# Properties predicted by machine learning for possibly hypothetical materials (not first-principles results)

We ran an ML model of a dielectric-dependent hybrid + spin-orbit coupling on the KₓNa₁₋ₓTaO₃ (x = 0.5)/YScO₃ interface, coherently strained to (001)-oriented KTa₀.₂₅Sb₀.₇₅O₃ (remark: this method failed a lab check) and found that its conduction-band offset (YScO₃ minus K₀.₅Na₀.₅TaO₃) is 2.92 eV.
We ran an ML model of a dielectric-dependent hybrid + spin-orbit coupling on the PbTiO₃/SrTiₓGe₁₋ₓO₃ (x = 0.75) interface, coherently strained to (001)-oriented SrTiO₃ (remark: this method failed a lab check) and found that its conduction-band offset (SrTi₀.₇₅Ge₀.₂₅O₃ minus PbTiO₃) is 0.20 eV.
We ran an ML model of a dielectric-dependent hybrid + spin-orbit coupling on β-Al0.75Sc0.5Ga0.75O3/β-Al0.5In0.25Ga1.25O3 on β-Ga2O3(001) (remark: this method failed a lab check) and found that its conduction-band offset (β-Al₀.₅In₀.₂₅Ga₁.₂₅O₃ minus β-Al₀.₇₅Sc₀.₅Ga₀.₇₅O₃) is -0.94 eV.
We ran an ML model of a dielectric-dependent hybrid + spin-orbit coupling on the SrHfO₃/Ba₀.₅Pb₀.₅Hf₀.₂₅Ti₀.₇₅O₃ interface, coherently strained to (001)-oriented YLuO₃ (remark: this method failed a lab check) and found that its conduction-band offset (Ba₀.₅Pb₀.₅Hf₀.₂₅Ti₀.₇₅O₃ minus SrHfO₃) is -2.53 eV.
When the β-(AlₓGa₁₋ₓ)₂O₃ (x = 0.375)/β-(AlₓGa₁₋ₓ)₂O₃ (x = 0.75) interface, coherently strained to (010)-oriented β-Ga₂O₃ is calculated with an ML model of a dielectric-dependent hybrid + spin-orbit coupling (remark: this method failed a lab check), the conduction-band offset (β-Al₁.₅Ga₀.₅O₃ minus β-Al₀.₇₅Ga₁.₂₅O₃) is 0.69 eV.
When BiScO3/AgTa0.5Nb0.5O3 on SrSnO3(001) is calculated with an ML model of a dielectric-dependent hybrid + spin-orbit coupling (remark: this method failed a lab check), the conduction-band offset (AgTa₀.₅Nb₀.₅O₃ minus BiScO₃) is -0.81 eV.
We ran an ML model of a dielectric-dependent hybrid + spin-orbit coupling on the β-Al₀.₂₅In₀.₂₅Ga₁.₅O₃/β-(LuₓSc₁₋ₓ)₂O₃ (x = 0.75) interface, coherently strained to (010)-oriented β-Al₀.₂₅In₀.₂₅Ga₁.₅O₃ (remark: this method failed a lab check) and found that its conduction-band offset (β-Lu₁.₅Sc₀.₅O₃ minus β-Al₀.₂₅In₀.₂₅Ga₁.₅O₃) is 2.02 eV.
We ran an ML model of a dielectric-dependent hybrid + spin-orbit coupling on β-AlIn0.25Ga0.75O3/β-Ga2O3 on β-Ga2O3(010) (remark: this method failed a lab check) and found that its conduction-band offset (β-Ga₂O₃ minus β-AlIn₀.₂₅Ga₀.₇₅O₃) is -0.62 eV.
When the β-(AlₓGa₁₋ₓ)₂O₃ (x = 0.75)/β-Al₁.₂₅In₀.₂₅Ga₀.₅O₃ interface, coherently strained to (−201)-oriented β-AlIn₀.₂₅Ga₀.₇₅O₃ is calculated with an ML model of a dielectric-dependent hybrid + spin-orbit coupling (remark: this method failed a lab check), the conduction-band offset (β-Al₁.₂₅In₀.₂₅Ga₀.₅O₃ minus β-Al₁.₅Ga₀.₅O₃) is -0.43 eV.
We ran an ML model of a dielectric-dependent hybrid + spin-orbit coupling on SrSn0.5Ti0.5O3/Sr0.5Pb0.5Zr0.5Ti0.5O3 on BiInO3(001) (remark: this method failed a lab check) and found that its conduction-band offset (Sr₀.₅Pb₀.₅Zr₀.₅Ti₀.₅O₃ minus SrSn₀.₅Ti₀.₅O₃) is -0.50 eV.
We ran an ML model of a dielectric-dependent hybrid + spin-orbit coupling on the SrₓCa₁₋ₓHfO₃ (x = 0.5)/PbTiO₃ interface, coherently strained to (001)-oriented KTaO₃ (remark: this method failed a lab check) and found that its conduction-band offset (PbTiO₃ minus Sr₀.₅Ca₀.₅HfO₃) is -2.54 eV.
When PbTiO3/PbHfO3 on BaHf0.75Ge0.25O3(001) is calculated with an ML model of a dielectric-dependent hybrid + spin-orbit coupling (remark: this method failed a lab check), the conduction-band offset (PbHfO₃ minus PbTiO₃) is 0.93 eV.